ML estimates for known or invented materials (not calculations).

With ML-r2SCAN+rVV10, we obtain for CaZn3B2H10O12 in C2/c a m_e*[001] of 0.51 m0.
With ML-DFT-r2SCAN, we obtain for hexagonal GeHfTi in P-62m an interband contribution to ε_2 at 1.5 eV of 31.3.
Calculations on hexagonal GeLa₂Os₂Sb in P-6m2 with ML-DFT-r2SCAN yield a compressional wave velocity of 3.93 km/s.
Calculations on a (11-2) slab of triclinic SSe₃Si₂ in P-1 with ML-r2SCAN+rVV10 yield an estimated surface gap of 2.40 eV.
With ML-DFT-r2SCAN, we obtain for hexagonal Au₂In in P6/mmm an interband contribution to ε_2 at 0.5 eV of 40.7.
With ML-r2SCAN+rVV10, we obtain for monoclinic PaScSe₄ in C2/m (T = 300 K) a τ_median of heat-conducting phonons of 29.1 ps.
Calculations on monoclinic TaTi₃W in C2/m with ML-DFT-r2SCAN yield a ⟨ε_2^inter⟩ (800–2500 nm) of 51.8.
Calculations on monoclinic Mo₃O₂₃P₄Th₂ in P2₁ (T = 300 K) with ML-DFT-r2SCAN yield a lattice thermal conductivity at a crystallite size of 100 nm of 0.78 W/(m K).